About these data: all values are estimated by a machine-learned model of the named method and are neither calculated nor measured. Some random noise has been added.

We consider the gold(001)/Ru-terminated ruthenium monosilicide (111) stack with F at 0.59 monolayer coverage between the layers (remark: this method has passed no lab check, and failed one on pairs that react), for which the ML-predicted r2SCAN+rVV10 relaxed work of separation (cost per unit area of detaching the film, with the impurity on the more favourable face) is 0.3 J/m².
The ML-predicted r2SCAN+rVV10 interfacial work of separation for ruthenium(0001)/molybdenum dioxide (-101) with 0.46 ML of O between film and substrate (remark: this method has passed no lab check, and failed one on pairs that react) is 1.29 J/m².
For the interface between nickel monoaluminide (110) and zirconium carbide (001) containing 0.33 ML of P (remark: this method has passed no lab check, and failed one on pairs that react), we find the ML-predicted r2SCAN+rVV10 relaxed separation work (lower of the values for leaving the impurity on the film or on the substrate) to be about 1.7 J/m².
Checked the ML-predicted r2SCAN+rVV10 relaxed film-substrate work of separation for the tungsten(110)-on-Ti-terminated pentatitanium trisilicide (0001) interface carrying 6.3 O atoms per square nanometre (remark: this method has passed no lab check, and failed one on pairs that react) and got about 2.2 J/m².
System: copper(111) on diniobium carbide (01-11) with S at 1/2 monolayer coverage where the two meet (remark: not checked against measurements); functional: ML-predicted r2SCAN meta-GGA; work of separation (relaxed separated slabs minus the joined interface, per unit area, with the impurity on its preferred side): about 1.47 J/m².
Note on cobalt monosilicide (110) coated with gold(111), with an amount of Ti equivalent to 0.73 ML at the boundary (remark: this method has passed no lab check, and failed one on pairs that react): relaxed work of separation with ML-predicted r2SCAN+rVV10 is 3.46 J/m².
When the rhenium(0001)/Pb-terminated lead titanate (100) boundary decorated with 6.1 S atoms per square nanometre (remark: not checked against measurements) is treated with ML-predicted r2SCAN meta-GGA, the interfacial work of separation is 0.4 J/m².
For a system consisting of the molybdenum(110)-on-Pd-terminated PdCoO2(0001) interface carrying Cl at 0.90 monolayer coverage (remark: not checked against measurements), the ML-predicted r2SCAN meta-GGA relaxed work of adhesion is about 1.80 J/m².
The ML-predicted r2SCAN+rVV10 functional places the separation energy per unit area (after relaxation, impurity kept on the side that minimizes the energy) for zirconium carbide (001) coated with cadmium(0001), with Si at an areal density of 10.9 nm^-2 at the boundary (remark: this method has passed no lab check, and failed one on pairs that react) at 0.7 J/m².
Modelling a layer of barium(110) on a substrate of Zr-terminated zirconium diboride (0001) with 1/3 ML of H sandwiched between them (remark: not checked against measurements) with ML-predicted r2SCAN meta-GGA, one finds that the relaxed separation work is 1.27 J/m².
Note on the tungsten(110)/yttrium orthoaluminate (010) stack with F at a coverage of 0.56 ML between the layers (remark: this method failed a lab check: a work of adhesion's change between two substrates): work of separation (relaxed, with the impurity staying on whichever surface gives the lower energy) with ML-predicted r2SCAN+rVV10 is about 3.3 J/m².
For nickel(001) on ruthenium dioxide (100) with 0.56 ML of C where the two meet (remark: this method has passed no lab check, and failed one on pairs that react), the relaxed film-substrate work of separation at the ML-predicted r2SCAN+rVV10 level of theory is 1.57 J/m².
With the ML-predicted r2SCAN meta-GGA functional, the work of separation after relaxation for the Cu3Au(111)/C49-type titanium disilicide (111) boundary decorated with 2.2 atoms/nm² of Mn (remark: not checked against measurements) works out to 2.28 J/m².
Turning to a layer of indium(101) on a substrate of hafnium carbide (110) with Cl at 0.23 monolayer coverage sandwiched between them (remark: this method has passed no lab check, and failed one on pairs that react), the ML-predicted r2SCAN+rVV10 film-substrate work of separation (including relaxation, with the impurity remaining on the surface where it is more stable) amounts to 2.23 J/m².
[ML-predicted r2SCAN+rVV10] The work of separation after relaxation for titanium nitride (001) on C49-type titanium disilicide (111) with C at a coverage of 1/4 ML between them (remark: this method has passed no lab check, and failed one on pairs that react) is 1.6 J/m².
Modelling the Pt3Sn(111)/O-terminated PdCoO2(0001) interface with a sheet density of 4.5e14 F atoms per cm² (remark: not checked against measurements) with ML-predicted r2SCAN meta-GGA, one finds that the relaxed work of separation (impurity left on the energetically preferred surface) is about 0.5 J/m².
In the ML-predicted r2SCAN+rVV10 description of the ruthenium aluminide (110)/baddeleyite-type hafnium oxide (111) junction incorporating Mg at a coverage of 0.25 ML (remark: this method failed a lab check: a work of adhesion's change between two substrates), the separation energy per unit area (after relaxation, impurity kept on the side that minimizes the energy) is 1.13 J/m².
Note on C54-type titanium disilicide (010) covered first with O at 10.3 atoms per nm² and then with tantalum(110) (remark: not checked against measurements): work of separation (relaxed separated slabs minus the joined interface, per unit area, with the impurity on its preferred side) with ML-predicted r2SCAN meta-GGA is about 1.3 J/m².
